Machine-learning estimates, not calculations

## gold(100) on gallium arsenide (100)
ML-r2SCAN+rVV10 results
remark: this method failed a lab check: work of separation
work of separation per unit area: 1.62 J/m2